ML-DFT (r2SCAN) gives intermetallic Y6InAl (space group P4/mmm) an imaginary dielectric function ε2 (interband only) at 2 eV of 14.3. ML-DFT (r2SCAN) predicts that Fe3Co2Mn2 (space group Cmmm) has an imaginary dielectric function ε2 (interband only) at 2 eV of 21.2. ML-DFT (r2SCAN) gives intermetallic Ta2V3Co (space group R-3m) an imaginary dielectric function ε2 (interband only) at 2 eV of 34.3. ML-DFT (r2SCAN) gives intermetallic Sr2Mg2In13Sn4 (space group P-3m1) an imaginary dielectric function ε2 (interband only) at 2 eV of 22.4. ML-DFT (r2SCAN) gives intermetallic La3Pr32YGa4 (space group Immm) an imaginary dielectric function ε2 (interband only) at 2 eV of 22.2. ML-DFT (r2SCAN) gives intermetallic BaMgAg2Ga2 (space group P-3m1) an imaginary dielectric function ε2 (interband only) at 2 eV of 14.7. ML-DFT (r2SCAN) predicts that BaAuP (space group Cmcm) has an imaginary dielectric function ε2 (interband only) at 2 eV of 6.7. ML-DFT (r2SCAN) predicts that Ti3Zn8Fe2Ni2Pd3 (space group P-42m) has an imaginary dielectric function ε2 (interband only) at 2 eV of 21.8. ML-DFT (r2SCAN) predicts that Y2MgNi4Ge3 (space group P-4m2) has an imaginary dielectric function ε2 (interband only) at 2 eV of 12.6. ML-DFT (r2SCAN) gives intermetallic MgRhSc2 (space group P4/mmm) an imaginary dielectric function ε2 (interband only) at 2 eV of 12.8. ML-DFT (r2SCAN) gives intermetallic Cu2Au3Mn4 (space group C2/m) an imaginary dielectric function ε2 (interband only) at 2 eV of 16.8. ML-DFT (r2SCAN) gives strontium zinc fluoride (SrZnF6) (space group R-3m) an imaginary dielectric function ε2 (interband only) at 2 eV of 1.75.